Rough figures, taken from calculations and perturbed at random.

For the migration barrier (in all three dimensions) of vacancy-mediated titanium diffusion on the aluminum sublattice in aluminum arsenide (charge state -2), approximate hybrid DFT (HSE06) yields about 1.5 eV.
For reference, the approximate DFT (r2SCAN) migration barrier (in all three dimensions) for vacancy-mediated phosphorus diffusion on the arsenic sublattice in gallium arsenide (charge state -1) is about 2.61 eV.
Here the migration barrier (along [0 0 1]) for potassium diffusing interstitially in rutile germanium dioxide (P42/mnm, charge state +1) is given by approximate hybrid DFT (HSE06) as 0.1 eV.
Turning to molybdenum diffusing interstitially in bulk 2H-tungsten diselenide (P63/mmc, charge state +2, unpaired electrons: 4) (remark: r2SCAN's barrier changed by -0.13 eV from the smaller supercell to the larger, so it may not be converged in the cell's size), the approximate hybrid DFT (HSE06) migration barrier (within the (0 0 1) plane) amounts to about 0.80 eV.
This section concerns indium diffusing interstitially in fluorite-type calcium fluoride (Fm-3m, charge state +1) (remark: r2SCAN's barrier changed by -0.34 eV from the smaller supercell to the larger, so it may not be converged in the cell's size), whose migration barrier (in all three dimensions) in approximate hybrid DFT (HSE06) is about 1.62 eV.
